ML estimates for real and hypothetical materials

With ML-r²SCAN+rVV10, we obtain for the (311) surface plane of NbCuLi2Se2S2 in Cmm2, no. 35 (from the bulk band edges) an ionization potential of 5.3 eV.
Calculations on non-crystalline Se-Ge-In (42 at.% Ge and 7 at.% In, balance Se) with ML-r²SCAN with HSE06's shift (remark: a learned potential made the glass; this method failed a lab check) yield an estimated Tauc gap of 0.8 eV.
With ML-HSE06, we obtain for Fe2In2Al2As2Se3S3 in P-1, no. 2 an electronic permittivity of 7.0.
Calculations on Fe3(BO3)2 in Pnnm with ML-r²SCAN+U and HSE06 yield a static permittivity of 9.
With ML-PBEsol + spin-orbit coupling, we obtain for Au2Y in P4/nmm, no. 129 a resistivity at 300 K of 13 μΩ cm.
Calculations on β-Al1.5In0.5O3/β-In0.75Ga1.25O3 on β-Al1.5Sc0.5O3(010) with an ML model of a dielectric-dependent hybrid + spin-orbit coupling (remark: this method failed a lab check) yield an electron barrier from the first layer into the second of -1.6 eV.
Calculations on the (21-1) surface plane of CuPS3F in P-1, no. 2 (from the bulk band edges) with ML-HSE06 yield an ionization potential of 6.9 eV.
With ML-r²SCAN+rVV10, we obtain for Ca2FeRuP4O14 in P-1, no. 2 a bulk modulus of 94 GPa.